These calculated values have been blurred a little, so none is exact.

For a system consisting of Ga replacing Al adjacent to Zr replacing Al (Ga(Al)–Zr(Al)) in alpha-aluminum oxide, the approximate HSE06 hybrid DFT metastable transition level below conduction band (0/-1) is about 2.42 eV.
Using approximate HSE06 hybrid DFT, we find that the metastable transition level below conduction band (0/-1) for Ti on Si's site next to interstitial F in 4H-SiC (P63mc) is 2.70 eV.
What does approximate HSE06 hybrid DFT give for the metastable transition level below conduction band (+1/0) of an oxygen divacancy (Va(O)–Va(O)) in low quartz (silica)? 5.09 eV.
The approximate HSE06 hybrid DFT prediction for the metastable transition level below conduction band (+2/+1) of S replacing N adjacent to F in an interstitial position (S(N)–F(i)) in α-gallium nitride (remark: the host may rearrange around S_N–F_i(+2)) is 2.57 eV.
Using approximate HSE06 hybrid DFT, we find that the metastable transition level below conduction band (-1/-2) for F in an interstitial position adjacent to F in an interstitial position (F(i)–F(i)) in alpha-quartz silica is 4.8 eV.
According to approximate HSE06 hybrid DFT, the metastable transition level below conduction band (+2/+1) for Sb replacing Ge adjacent to a vacant O site (Sb(Ge)–Va(O)) in tetragonal germania equals 3.0 eV.
For a system consisting of N on O's site next to Si on Hf's site in HfZrO4 (Pc, an ordered alloy), the approximate HSE06 hybrid DFT metastable transition level below conduction band (+1/0) is about 3.5 eV.
With approximate HSE06 hybrid DFT, the metastable transition level below conduction band (+4/+3) for C replacing O adjacent to Mo replacing In (C(O)–Mo(In)) in cubic indium(III) oxide (remark: a level of C_O–Mo_In may be missing) is 1.62 eV.
Going by approximate HSE06 hybrid DFT, the metastable transition level below conduction band (-1/-2) for Y replacing Hf adjacent to a vacant O site (Y(Hf)–Va(O)) in o-hafnia (Pca21, no. 29) should be about 0.1 eV.
Based on approximate HSE06 hybrid DFT, the metastable transition level below conduction band (+1/0) for P on Si's site in ZrSiO4 (I41/amd) is estimated at 0.46 eV.
Question: For C replacing O (C(O)) in monoclinic hafnia, what is the metastable transition level below conduction band (0/-1) in approximate HSE06 hybrid DFT? Answer: about 2.17 eV.
